luzonite-type In<sub>0.25</sub>Ga<sub>0.75</sub>N(210) surface (from the bulk band edges) was studied in ML-hybrid DFT (HSE06), where its ionization potential (IP) equals 5.94 eV.

TlZn<sub>2</sub>HP<sub>2</sub>O<sub>8</sub>(001) surface [Cmce] (from the bulk band edges) was studied in ML-hybrid DFT (HSE06), where its ionization potential (IP) equals 7.36 eV.

Sr<sub>3</sub>Sc<sub>2</sub>P<sub>4</sub>(110) surface [C2/c] (from the bulk band edges) was studied in ML-DFT (r2SCAN), where its ionization potential (IP) equals 3.58 eV.

Ba<sub>2</sub>YAsO<sub>6</sub>(310) surface [Fm-3m] (from the bulk band edges) was studied in ML-DFT (r2SCAN), where its ionization potential (IP) equals 5.10 eV.